Properties predicted by machine learning for possibly hypothetical materials.

[an ML model of a learned potential] amorphous Si65Al35 oxynitride with 27% N: density = 2.66 g/cm³
[ML-HSE06 + spin-orbit coupling] InGaAs (68.75% In)/In0.125Al0.875As0.5Sb0.5 heterojunction, coherently strained to (001)-oriented In0.5Al0.5As (remark: this method failed a lab check): hole barrier from the first layer into the second = -0.02 eV
[ML-r²SCAN] Ca3WO6 (R3): shear modulus = 58 GPa
[ML-r²SCAN, averaged at 300 K, over all directions] Hf2 Lu2 O7 (C2/m): mean hole mass = 2.32 mₑ
[ML-r²SCAN] Ir4 Mo1 Rh2 (C2/m): formation energy = -0.16 eV per atom
[ML-r²SCAN] Sr3N2 (R-3c), neutral N vacancy, N-rich: formation energy = 1.30 eV
[ML-r²SCAN+rVV10] Sr2Tc2PdO10 (P-3): predicted band gap = 1.31 eV
[ML-r²SCAN+U and HSE06] Rb2SnTe3O12 (R-3m): electronic permittivity = 3.36
[ML-r²SCAN with HSE06 band edges] La2 O6 Te1 (P21/c), oxygen self-interstitial (O_i) (remark: further charges may be stable): transition level above valence band (+1/0) = 1.37 eV
[ML-r²SCAN] non-crystalline La0.81Ba0.13Sr0.06O1.24N0.11 (remark: a learned potential made the glass): static dielectric constant = 24.3
[ML-HSE06] Bi3TiSbO9 (P21): predicted band gap = 3.97 eV
[ML-r²SCAN] nitrogen in copper at 400 K: free energy of segregation to grain boundaries = -0.68 eV